Surrogate-model predictions

With surrogate HSE06, we obtain for the S_O-Zn_Zr pair in m-ZrO2 (remark: shallow levels aren't counted) a ε(0/-2) referenced to the valence band edge of 2.5 eV.